A fitted model's guesses for materials that may not exist.

## W4Pt9Ni5Mn2 (space group P2)
ML-r2SCAN results
transverse elastic wave velocity vt: 2.46 km s⁻¹

## AuPt3 (space group Pm-3m)
ML-r2SCAN results
transverse elastic wave velocity vt: 1.60 km s⁻¹

## Be2Ga5Ti (space group P-6m2)
ML-r2SCAN results
transverse elastic wave velocity vt: 2.60 km s⁻¹

## Be4Co2Ge3Pt9 (space group Cmc21)
ML-r2SCAN results
transverse elastic wave velocity vt: 2.18 km s⁻¹

## Al6CoCr (space group P4/mmm)
ML-r2SCAN results
transverse elastic wave velocity vt: 4.31 km s⁻¹

## TlAl2O4 (space group Pnma)
ML-r2SCAN+U results
transverse elastic wave velocity vt: 3.50 km s⁻¹

## Ga3BaAu4La2 (space group P-4m2)
ML-r2SCAN results
transverse elastic wave velocity vt: 1.31 km s⁻¹

## Rh4Zr5Si6 (space group Immm)
ML-r2SCAN results
transverse elastic wave velocity vt: 3.74 km s⁻¹

## NiCuCaTe3 (space group P3m1)
ML-r2SCAN results
transverse elastic wave velocity vt: 1.56 km s⁻¹

## LaPrNiB3 (space group P2/c)
ML-r2SCAN results
transverse elastic wave velocity vt: 2.84 km s⁻¹

## LiNbTeO6 (space group R3)
ML-r2SCAN results
transverse elastic wave velocity vt: 4.27 km s⁻¹

## In2Ca3Ge4 (space group C2/m)
ML-r2SCAN results
transverse elastic wave velocity vt: 2.24 km s⁻¹

## BiSnPt2Mg (space group P21/m)
ML-r2SCAN+rVV10 results
transverse elastic wave velocity vt: 1.53 km s⁻¹

## In3Rh2Ca2Ge (space group Cm)
ML-r2SCAN results
transverse elastic wave velocity vt: 2.13 km s⁻¹

## RhSc3N (space group Cmcm)
ML-r2SCAN results
transverse elastic wave velocity vt: 3.11 km s⁻¹

## Ba2MgBr6 (space group P-3m1)
ML-r2SCAN results
transverse elastic wave velocity vt: 1.57 km s⁻¹